# Output of a DFT surrogate for real and hypothetical materials (not calculations)

ML-r²SCAN shifted to the HSE06 gap predicts that monoclinic K2As2(SO4)F6 in P2_1/c, monoclinic has an ideal solar conversion efficiency of a 0.5 micron thick PV cell without phonon-assisted absorption of 0.0 %.

ML-r²SCAN+rVV10 shifted to the HSE06 gap gives orthorhombic InAl2Sb3 in Cmc2_1, orthorhombic an ideal solar conversion efficiency of a 0.5 micron thick PV cell without phonon-assisted absorption of 23.6 %.

ML-r²SCAN shifted to the HSE06 gap gives triclinic Ba3SrGe2Cl16 in P-1, triclinic an ideal solar conversion efficiency of a 0.5 micron thick PV cell without phonon-assisted absorption of 0.0 %.

ML-r²SCAN shifted to the HSE06 gap predicts that triclinic Sr5V4O15 in P1, triclinic has an ideal solar conversion efficiency of a 0.5 micron thick PV cell without phonon-assisted absorption of 0.1 %.

ML-r²SCAN shifted to the HSE06 gap gives Ba5Tm8Be4O21 in I4/m an ideal solar conversion efficiency of a 0.5 micron thick PV cell without phonon-assisted absorption of 0.0 %.

ML-r²SCAN shifted to the HSE06 gap gives InTa(PO4)2(WO4) in C2 an ideal solar conversion efficiency of a 0.5 micron thick PV cell without phonon-assisted absorption of 0.0 %.

ML-r²SCAN+rVV10 shifted to the HSE06 gap predicts that tetragonal Cs2CuHgI6 in I4/mmm, tetragonal has an ideal solar conversion efficiency of a 0.5 micron thick PV cell without phonon-assisted absorption of 25.4 %.

ML-r²SCAN+U shifted to the HSE06 gap predicts that orthorhombic PbCdNiO4 in Imma, orthorhombic has an ideal solar conversion efficiency of a 0.5 micron thick PV cell without phonon-assisted absorption of 11.7 %.

ML-r²SCAN+rVV10 shifted to the HSE06 gap predicts that triclinic C18H54B2S2Si4 in P-1, triclinic has an ideal solar conversion efficiency of a 0.5 micron thick PV cell without phonon-assisted absorption of 0.0 %.

ML-r²SCAN shifted to the HSE06 gap gives trigonal Tm7P3S6 in P-31m, trigonal an ideal solar conversion efficiency of a 0.5 micron thick PV cell without phonon-assisted absorption of 14.7 %.

ML-r²SCAN+U shifted to the HSE06 gap gives rhombohedral La2MnSnO6 in R3, rhombohedral an ideal solar conversion efficiency of a 0.5 micron thick PV cell without phonon-assisted absorption of 0.2 %.

ML-r²SCAN+U+rVV10 shifted to the HSE06 gap predicts that Fe7As10O18Br8 in P-1 has an ideal solar conversion efficiency of a 0.5 micron thick PV cell without phonon-assisted absorption of 1.9 %.

ML-r²SCAN shifted to the HSE06 gap predicts that monoclinic Ca2ZnAs2 in P2_1/c, monoclinic has an ideal solar conversion efficiency of a 0.5 micron thick PV cell without phonon-assisted absorption of 21.3 %.

ML-r²SCAN shifted to the HSE06 gap predicts that orthorhombic Zn(AsF6)F in Imma, orthorhombic has an ideal solar conversion efficiency of a 0.5 micron thick PV cell without phonon-assisted absorption of 0.0 %.

ML-r²SCAN+U shifted to the HSE06 gap gives monoclinic ZnFeBaCl6 in C2, monoclinic an ideal solar conversion efficiency of a 0.5 micron thick PV cell without phonon-assisted absorption of 0.0 %.

ML-r²SCAN shifted to the HSE06 gap predicts that orthorhombic Ca3Ag7Sn3O2F23 in Fdd2, orthorhombic has an ideal solar conversion efficiency of a 0.5 micron thick PV cell without phonon-assisted absorption of 15.9 %.

ML-r²SCAN shifted to the HSE06 gap gives LiTlMgF6 in P42nm an ideal solar conversion efficiency of a 0.5 micron thick PV cell without phonon-assisted absorption of 0.0 %.

ML-r²SCAN+rVV10 shifted to the HSE06 gap gives monoclinic LaInS2 in C2, monoclinic an ideal solar conversion efficiency of a 0.5 micron thick PV cell without phonon-assisted absorption of 16.1 %.

ML-r²SCAN shifted to the HSE06 gap + spin-orbit coupling predicts that monoclinic Sn3(PO4)2 (tin(II) orthophosphate) in C2/c, monoclinic has an ideal solar conversion efficiency of a 0.5 micron thick PV cell without phonon-assisted absorption of 0.1 %.

ML-r²SCAN+rVV10 shifted to the HSE06 gap gives cubic LiI (lithium iodide) in P-43m, cubic an ideal solar conversion efficiency of a 0.5 micron thick PV cell without phonon-assisted absorption of 0.0 %.

ML-r²SCAN shifted to the HSE06 gap gives orthorhombic Cs2KF3 in Cmcm, orthorhombic an ideal solar conversion efficiency of a 0.5 micron thick PV cell without phonon-assisted absorption of 0.0 %.

ML-r²SCAN+rVV10 shifted to the HSE06 gap gives triclinic C30H30Cu2N2O16 in P-1, triclinic an ideal solar conversion efficiency of a 0.5 micron thick PV cell without phonon-assisted absorption of 0.3 %.

ML-r²SCAN+rVV10 shifted to the HSE06 gap gives monoclinic BaCuPbCl6 in C2, monoclinic an ideal solar conversion efficiency of a 0.5 micron thick PV cell without phonon-assisted absorption of 6.9 %.

ML-r²SCAN+U shifted to the HSE06 gap gives monoclinic K2CuVH7 in Pm, monoclinic an ideal solar conversion efficiency of a 0.5 micron thick PV cell without phonon-assisted absorption of 8.5 %.

ML-r²SCAN+rVV10 shifted to the HSE06 gap predicts that CoAs3PH5N9 in P-1 has an ideal solar conversion efficiency of a 0.5 micron thick PV cell without phonon-assisted absorption of 0.3 %.

ML-r²SCAN shifted to the HSE06 gap gives trigonal Ba3NiTa2O9 (barium nickel tantalate) in P-3m1, trigonal an ideal solar conversion efficiency of a 0.5 micron thick PV cell without phonon-assisted absorption of 0.0 %.

ML-r²SCAN+U shifted to the HSE06 gap gives cubic K2ZnMoF6 in Fm-3m, cubic an ideal solar conversion efficiency of a 0.5 micron thick PV cell without phonon-assisted absorption of 0.3 %.

ML-r²SCAN+rVV10 shifted to the HSE06 gap gives orthorhombic Rb2PdICl3 in Amm2, orthorhombic an ideal solar conversion efficiency of a 0.5 micron thick PV cell without phonon-assisted absorption of 3.0 %.

ML-r²SCAN+U shifted to the HSE06 gap gives trigonal GaCrUO6 in P-31c, trigonal an ideal solar conversion efficiency of a 0.5 micron thick PV cell without phonon-assisted absorption of 3.2 %.

ML-r²SCAN shifted to the HSE06 gap predicts that Ba7SrP16 in P-1 has an ideal solar conversion efficiency of a 0.5 micron thick PV cell without phonon-assisted absorption of 25.0 %.

ML-r²SCAN+rVV10 shifted to the HSE06 gap gives orthorhombic K2SnTe3 in Cmce, orthorhombic an ideal solar conversion efficiency of a 0.5 micron thick PV cell without phonon-assisted absorption of 22.0 %.

ML-r²SCAN+rVV10 shifted to the HSE06 gap predicts that tetragonal CsKIn2Cl8 in I-4, tetragonal has an ideal solar conversion efficiency of a 0.5 micron thick PV cell without phonon-assisted absorption of 0.0 %.